All values below are estimates from a machine-learned model of what the named method would give, not calculations or measurements. Some random noise has been added.

Using ML-predicted HSE06, we find that the association energy for neutral defects (positive if bound) for the hydrogen-copper pair (H_i–Cu_Al) in alpha-Al2O3 is about 5.39 eV.
The ML-predicted HSE06 functional places the pair binding energy (neutral defects, positive = bound) for N_P-Cu_i in 3C-gallium monophosphide at 0.71 eV.
Note on fluorine at an interstitial site in the interfacial region of Hf₅Si₃/Si(111) (remark: an idealized interface): segregation energy (dopant energy at the best interface site minus that inside the semiconductor) with ML-predicted r²SCAN is -1.1 eV.
In the ML-predicted HSE06 description of interstitial Cr next to interstitial Na in wurtzite ZnO (P63mc), the binding energy E_b (isolated defects minus complex) for neutral pair from neutral constituents is 1.18 eV.
System: the Fe(i)–Na(i) complex in zinc-blende ZnSe; functional: ML-predicted HSE06; pair binding energy for neutral defects (> 0 is attractive): 1.14 eV.
For tin replacing silicon neighboring an interstitial palladium atom in zinc-blende GeSi (ordered alloy phase), we find the ML-predicted HSE06 binding energy (positive if they attract) (between neutral defects) to be about 0.55 eV.
For the Fe_i defect in the interfacial region of NiGe (MnP type)/Ge(111) (remark: an idealized interface), ML-predicted r²SCAN gives the best-site segregation energy as -2.91 eV.
As for an interface between VGe₂ and Si(100) containing an interstitial manganese atom (remark: an idealized interface), the bulk-to-interface transfer energy (dopant energy at the best interface site minus that in the semiconductor) with ML-predicted r²SCAN comes out at -1.60 eV.
We consider the La_Hf-Ge_Hf associate in HfSiO4 (#141), for which the ML-predicted HSE06 association energy for neutral pair from neutral constituents (positive = bound) is 0.9 eV.
